Machine-learning estimates, not calculations

{"compound": "Fm-3m Au(111) on Pnma Cr3C(011)", "method": "surrogate r2SCAN+rVV10", "interfacial work of separation [J/m2]": 3.52}
{"compound": "AlB2-type ThNi2(10-11)/H-phase Ti2AlN(0001) junction", "method": "surrogate r2SCAN+rVV10", "interfacial work of separation [J/m2]": 3.91}
{"compound": "CsCl-type YAg(100)/tetragonal Hf2Si(101) junction", "method": "surrogate r2SCAN+rVV10", "interfacial work of separation [J/m2]": 2.81}
{"compound": "CsCl-type HoRh(100)/β-Co(111) junction", "method": "surrogate r2SCAN+rVV10", "interfacial work of separation [J/m2]": 3.84}
{"compound": "3C-Ag(100)/face-centered cubic Al(110) junction", "method": "surrogate r2SCAN+rVV10", "interfacial work of separation [J/m2]": 1.86}
{"compound": "hexagonal La(0001)/cubic KBr(110) junction", "method": "surrogate r2SCAN+rVV10", "remark": "this method failed a lab check: work of separation", "interfacial work of separation [J/m2]": 0.5}
{"compound": "P-3m1 Ag2F(01-11) on Immm LiC(101)", "method": "surrogate r2SCAN+rVV10", "remark": "this method failed a lab check: work of separation", "interfacial work of separation [J/m2]": 0.83}
{"compound": "L12 ScRh3(110)/tetragonal Pd4Se(110) junction", "method": "surrogate r2SCAN+rVV10", "interfacial work of separation [J/m2]": 4.23}
{"compound": "Ir(111)/HfSi2(111) (C49 type)", "method": "surrogate r2SCAN+rVV10", "remark": "this method has passed no lab check, and failed one on pairs that react", "interfacial work of separation [J/m2]": 4.54}
{"compound": "Pm-3m HfRu(110) on Pm-3m CoAl(110)", "method": "surrogate r2SCAN+rVV10", "interfacial work of separation [J/m2]": 4.39}
{"compound": "tetragonal TaAs(001)/orthorhombic ZrGe2(010) junction", "method": "surrogate r2SCAN+rVV10", "interfacial work of separation [J/m2]": 4.59}
{"compound": "cubic K2PdCl6(111)/trigonal La2O2S(0001) junction", "method": "surrogate r2SCAN+rVV10", "interfacial work of separation [J/m2]": 0.72}